Values estimated by a neural network for known or invented materials (not first-principles results)

| formula | symmetry | system | method | result |
|---|---|---|---|---|
| P6_3/mmc WS2(0001) grown on Cmc2_1 Si2N2O(010) | - | - | ML-r2SCAN+rVV10 with HSE06 band edges | VBM of WS2 relative to Si2N2O 1.66 eV |
| Ba3Ga2O6 | I4/mmm | O vacancy migration, ion charge: -2, path: the easiest | ML-r2SCAN on a learned potential's paths | migration barrier Em 0.65 eV |
| MnZn4Fe3Ge8O24 | Pna2_1 | - | ML-r2SCAN+U | estimated band gap Eg 1.24 eV |
| HfCs2S4 | Imm2 | - | ML-DFT (r2SCAN) | mh* 1.90 m₀ |